# Properties predicted by machine learning for materials that may not exist

Compound	Method	Unrelaxed work of separation [J/m²]
ML ZrSe₂ on a TiC (100) electrode	ML-r2SCAN+rVV10	0.54
ML GaS on a RuAl (110) electrode	ML-r2SCAN+rVV10	1.20
monolayer GeSe on Pd(100)	ML-r2SCAN+rVV10	2.93
ML PdSe₂ on a PdBi₂ electrode	ML-r2SCAN+rVV10	0.44
ML GeS on an Ir (111) electrode	ML-r2SCAN+rVV10	2.16
ML arsenene on a Ga (010) electrode	ML-r2SCAN+rVV10	0.92
ML ZrSe₂ on an In (001) electrode	ML-r2SCAN+rVV10	0.50
ML MoTe₂ on a NbC (100) electrode	ML-r2SCAN+rVV10	0.74
ML BiOI on a ZrTe₂ electrode	ML-r2SCAN+rVV10	0.22
ML WSSe (Se side down) on a Cu (111) electrode	ML-r2SCAN+rVV10	0.73
ML WSi₂N₄ on a graphite electrode	ML-r2SCAN+rVV10	0.35
ML InSe on a Ti (112̄0) electrode	ML-r2SCAN+rVV10	5.72
monolayer phosphorene on ZrSiSe	ML-r2SCAN+rVV10	0.30
monolayer HfSe2 on Ir(110)	ML-r2SCAN+rVV10	1.63
ML BiOBr on a NiSi₂ (110) electrode	ML-r2SCAN+rVV10	0.29
monolayer WSi2N4 on Fe(100)	ML-r2SCAN+rVV10	0.44
ML GaS on a Bi (0001) electrode	ML-r2SCAN+rVV10	0.21
ML α-In₂Se₃ (octahedral In down) on a VSe₂ electrode	ML-r2SCAN+rVV10	0.25
ML SnO on a VS₂ electrode	ML-r2SCAN+rVV10	0.26
ML PbI₂ on a ZrSiS electrode	ML-r2SCAN+rVV10	0.23
ML BiOBr on a ZrSiSe electrode	ML-r2SCAN+rVV10	0.22
ML SnSe₂ on a Mo (111) electrode	ML-r2SCAN+rVV10	6.47
ML Bi₂Te₃ on a TiN (100) electrode	ML-r2SCAN+rVV10	0.65
ML ZrNCl on an As (011̄2) electrode	ML-r2SCAN+rVV10	0.27